Estimates, from a fitted model

# ML-estimated highest phonon frequency [cm⁻¹]; ML-estimated room-temperature thermal conductivity [W/(m K)]
AsOsAl = 410 10.4
hexagonal copper silicide Cu5Si4 (P6_3/mmc) = 390 48.5
Cu7Se2S8F6 = 480 1.45
Fm-3m Na2ReF6 = 640 1.52
Ni2AsHO5 = 2000 4.99
LaSnGe4 = 220 19.0
Cu2YSbO6 = 760 3.54
chromium neodymium sulfide Cr0.18Nd0.82S = 290 1.69